Calculated results with some random noise added

Si, substitutional platinum adjacent to substitutional tellurium | approximate HSE06 | pairing energy (Pt<sub>Si</sub><sup>-1</sup> + Te<sub>Si</sub><sup>+1</sup> → (Pt<sub>Si</sub>–Te<sub>Si</sub>)<sup>0</sup>, > 0 is attractive): 1.86 eV
o-HfO<sub>2</sub> (Pca2<sub>1</sub>, orthorhombic), nitrogen at the oxygen position adjacent to an oxygen vacancy defect | approximate HSE06 (remark: N_O–v_O(+5) may not be converged; a level of N_O–v_O may be missing) | pairing energy (N<sub>O</sub><sup>+3</sup> + v<sub>O</sub><sup>+2</sup> → (N<sub>O</sub>–v<sub>O</sub>)<sup>+5</sup>, > 0 is attractive): -0.41 eV